Surrogate-model predictions

[ML-estimated HSE06] 4H-carborundum (space group No. 186), pair made of an O atom occupying a C lattice site and a S atom occupying a Si lattice site (remark: shallow levels aren't counted): donor level (1+/0) above Ev = 2.38 eV
[estimated HSE06] monoclinic hafnium dioxide, pair made of a Na atom occupying a Hf lattice site and Na at an interstitial site: binding energy Eb (positive = bound) for EF at midgap = 1.37 eV
[estimated HSE06] aluminium nitride, pair made of a P atom occupying an Al lattice site and a Sr atom occupying an Al lattice site: binding energy Eb (positive = bound) for neutral pair from neutral constituents = 3.5 eV
[surrogate HSE06] α-Al2O3 (space group R-3c), Ba on Al's site next to C on O's site (remark: shallow levels aren't counted): transition level (3+/1+) above Ev = 2.49 eV
[ML-r²SCAN] GeO2 (space group P42/mnm), N migration by the interstitial mechanism, rutile, charge +3: migration barrier = 1.15 eV
[surrogate HSE06] monoclinic zirconium oxide, pair made of a Ba atom occupying a Zr lattice site and a Hf atom occupying a Zr lattice site: binding energy Eb (positive = bound) for neutral pair from neutral constituents = 0.04 eV